# Values estimated by a neural network for possibly hypothetical materials

Zn2Sc2O5 (space group Pnma, orthorhombic) | ML-r²SCAN+D4 | static relative permittivity: 15.0
Tb2Ti2O5Se2 (space group I4/mmm, tetragonal) | ML-r2SCAN meta-GGA | static relative permittivity: 38.7
KCr5S8 (space group C2/m) | ML-HSE06 hybrid DFT | static relative permittivity: 13.7
ordered SrTe0.5Se0.5 (space group R-3m, rhombohedral) | ML-r²SCAN and r²SCAN+rVV10 | static relative permittivity: 10.3
AgBS2 (space group I-42d, tetragonal) | ML-r²SCAN and r²SCAN+rVV10 | static relative permittivity: 9.0
ordered Cu2Ge0.25Si0.75O4 (space group C222, orthorhombic) | ML-r²SCAN+U and HSE06 | static relative permittivity: 7.7
KTbO2 (space group R-3m, rhombohedral) | ML-r²SCANh | static relative permittivity: 13.5
Sr2TiGe2O8 (space group P4bm, tetragonal) | ML-r2SCAN meta-GGA | static relative permittivity: 13.0
LaMoSbO6 (space group Pbcn, orthorhombic) | ML-r²SCAN+U | static relative permittivity: 16.6
Cu2GeRuO6 (space group Imm2, orthorhombic) | ML-PBEsol+U | static relative permittivity: 14.8
La6TmGa2CuTe14 (space group Cmc2_1, orthorhombic) | ML-r²SCAN and r²SCAN+rVV10 | static relative permittivity: 17.6
RaVGeTeSO11 (space group P312) | ML-r2SCAN meta-GGA | static relative permittivity: 11.2